Calculated results with some random noise added

[approximate HSE06] 4H-SiC, Ge on Si's site next to Ti on Si's site: binding energy (positive if they attract) (Ge_Si(0) + Ti_Si(0) → Ge_Si–Ti_Si(0)) = 0.14 eV
[approximate HSE06] cubic CdTe, nearest-neighbor pair of arsenic substituting for tellurium and substitutional silver on the cadmium sublattice (remark: the host may rearrange around As_Te(+1)): binding energy associated with Ag_Cd(0) + As_Te(+1) + h⁺ → Ag_Cd–As_Te(+2) = 1.11 eV
[approximate HSE06] m-HfO2, Mg on Hf's site next to Mg on Hf's site (remark: the host may rearrange around Mg_Hf–Mg_Hf(0); the host may rearrange around Mg_Hf–Mg_Hf(-1)): (0/-1) level measured from the valence band maximum = 1.21 eV
[approximate HSE06] wurtzite ZnO, nearest-neighbor pair of interstitial H and substitutional S on the O sublattice: energy lowering upon pairing, S_O(0) + H_i(+1) → S_O–H_i(+1) = 0.2 eV
[approximate HSE06] ZrSiO4 (I41/amd), P on Si's site next to interstitial H (remark: some electrons of P_Si(-3) may be the host's own): complex binding energy with E_F at the host's own trapped electron's level = -0.02 eV
[approximate HSE06] 2H-MoS2, substitutional oxygen on the sulfur sublattice paired with phosphorus on the sulfur site: ε(0/-1) − E_V = -0.02 eV
[approximate HSE06] wurtzite GaN, Li on Ga's site next to Zn on Ga's site: pair binding energy at total charge -2 = -0.08 eV
[approximate r2SCAN] BN (F-43m), migration of interstitial W, zinc-blende, charge +2: diffusion barrier (in all three dimensions) = 2.41 eV